# Predictions of a model fitted to DFT for known or invented materials

Within ML-r²SCAN+rVV10, ZnMg<sub>8</sub>Se<sub>9</sub> (P3m1, #156) is found to have a hole eff. mass of 1.60 m₀.

Within ML-r²SCAN+U+rVV10, SrMn2I6 (C2/m) is found to have a hole eff. mass of 1.53 m₀.

Within ML-r2SCAN, AgAs<sub>2</sub> (P2<sub>1</sub>/c, #14) is found to have a hole eff. mass of 0.36 m₀.

Within ML-r2SCAN, Mg<sub>2</sub>AsPO<sub>7</sub> (P2/m, #10) is found to have a hole eff. mass of 5.0 m₀.

Ga<sub>3</sub>Be<sub>4</sub>Ge<sub>2</sub>BO<sub>14</sub> (P-1, #2) was studied in ML-r2SCAN, where its hole eff. mass equals 4.3 m₀.

DyLiO<sub>2</sub> (R-3m, #166) was studied in ML-r²SCAN+rVV10, where its hole eff. mass equals 1.82 m₀.

PbCs<sub>2</sub>Sb<sub>2</sub>Se<sub>9</sub> (P2<sub>1</sub>, #4) was studied in ML-r²SCAN+rVV10, where its hole eff. mass equals 1.99 m₀.

Within ML-r²SCAN+rVV10, Cs2MnSe2 (P42/m) is found to have a hole eff. mass of 8.4 m₀.